ML estimates for possibly hypothetical materials (not first-principles results):

| Compound | Symmetry | Method | Result |
|---|---|---|---|
| hexagonal Au2Cu3Sn2 intermetallic | P6_3/mmc | ML-DFT (r2SCAN) | width of the hyperbolic region 0.00 eV |
| hexagonal cesium calcium nickel fluoride (Cs5CaNi4F15) | P6_3/mmc | ML-r2SCAN+U shifted to the HSE06 gap | direct-transition absorption onset at α = 10 × 10⁴ cm⁻¹ 7.4 eV |